Estimated by a model fitted to DFT

With surrogate DFT-r2SCAN, we obtain for iodine diffusing interstitially in corundum Al₂O₃ (R3̄c) (charge state +3) a migration barrier of 2.79 eV.